Estimated by a model fitted to DFT

Co (10-10) (P63/mmc) on top of ZrAl3 (001) (I4/mmm) was studied in ML-r²SCAN+rVV10, where its W_sep equals 3.74 J m-2.

CaTi2O4 (021) (Cmcm) on top of ScB2 (0001) (P6/mmm) was studied in ML-r²SCAN+rVV10, where its W_sep equals 4.5 J m-2.